# Estimates from a network trained on simulations (not simulated directly)

(10-10)-oriented hexagonal Tl₁₅Te₁₉ surface (P6₃/m) by ML-RPBE => RPBE-calculated hydrogen adsorption energy ΔE_H* -0.10 eV
(0001)-oriented trigonal La₅Al₄Ga₆Ni₂₀ surface (P-3m1) by ML-r²SCAN => DFT-r2SCAN H₂O adsorption energy -0.81 eV
(001)-oriented tetragonal W₂Sb surface (P4/nmm) by ML-r²SCAN => ΔE_H* (r2SCAN) 0.35 eV
(110)-oriented cubic indium phosphide surface (F-43m) by an ML model of the study of adsorption in HSE06 (starting from r2SCAN's structures) => hybrid-DFT (HSE06) adsorption energy for *O 1.02 eV
(22-1)-oriented monoclinic BaNi₂Sn surface (Cm) by ML-r²SCAN => ΔE_H* (r2SCAN) -0.77 eV
(10-11)-oriented hexagonal Y₄InN₃ surface (P6₃/mmc) by ML-BEEF-vdW, on RPBE's structures => BEEF-vdW-computed energy of adsorption for CO -1.75 eV
(001)-oriented tetragonal RhCu₆Pb surface (P4/mmm) by ML-r²SCAN => ΔE_N* (r2SCAN) 1.20 eV
(100)-oriented D0c Pt₃Al surface by an ML model of the study of adsorption in HSE06 (starting from r2SCAN's structures) => energy of adsorption of CO from the Heyd–Scuseria–Ernzerhof (HSE06) functional -1.88 eV